Machine-learning estimates (not first-principles results)

According to ML-r²SCAN with HSE06 band edges, W2B on Si(110), with segregated Mg (remark: this method failed a lab check) has an n-type barrier height of 0.41 eV.

According to ML-r²SCAN with HSE06 band edges, Mg5Ga2 on CdZnTe2(110) (remark: this method failed a lab check) has an n-type barrier height of 0.36 eV.

According to ML-r²SCAN with HSE06 band edges, BeCu deposited on ZnO (0001) (remark: this method failed a lab check) has an n-type barrier height of -0.83 eV.

At the ML-r²SCAN with HSE06 band edges level, YGa6 deposited on GaN (000-1) (remark: this method failed a lab check) shows an n-type barrier height of 0.73 eV.

At the ML-r²SCAN with HSE06 band edges level, MgEr on InGaP2(001) (remark: this method failed a lab check; 4f levels left out) shows an n-type barrier height of 0.51 eV.

According to ML-r²SCAN with HSE06 band edges, NiB on AlGaN2(0001) (remark: this method failed a lab check) has an n-type barrier height of 2.22 eV.

At the ML-r²SCAN with HSE06 band edges level, Zr2Si deposited on N-terminated diamond (100) (remark: this method failed a lab check) shows an n-type barrier height of 3.47 eV.

According to ML-r²SCAN with HSE06 band edges, NbCr2 deposited on ZnTe (001) (remark: this method failed a lab check) has an n-type barrier height of 1.31 eV.

According to ML-r²SCAN with HSE06 band edges, AuCu3 deposited on InAs (100) (remark: this method failed a lab check) has an n-type barrier height of -0.33 eV.

According to ML-r²SCAN with HSE06 band edges, PdCu3 deposited on c-BN (110) (remark: this method failed a lab check) has an n-type barrier height of 2.80 eV.

At the ML-r²SCAN with HSE06 band edges level, Sc3CoC4 on Ge(001) (remark: this method failed a lab check) shows an n-type barrier height of 0.36 eV.

At the ML-r²SCAN with HSE06 band edges level, ZrW2 deposited on Ge (110) (remark: this method failed a lab check) shows an n-type barrier height of 0.48 eV.

According to ML-r²SCAN with HSE06 band edges, ZrZn2 on 6H-SiC(0001) (remark: this method failed a lab check) has an n-type barrier height of 0.75 eV.

At the ML-r²SCAN with HSE06 band edges level, Ta2Si on β-Ga2O3(010) (remark: this method failed a lab check) shows an n-type barrier height of 0.30 eV.

According to ML-r²SCAN with HSE06 band edges, Nb2Se deposited on Si (111), with interfacial Al (remark: this method failed a lab check) has an n-type barrier height of 0.46 eV.

At the ML-r²SCAN with HSE06 band edges level, ZrIr2 on β-Ga2O3(100) (remark: this method failed a lab check) shows an n-type barrier height of 0.28 eV.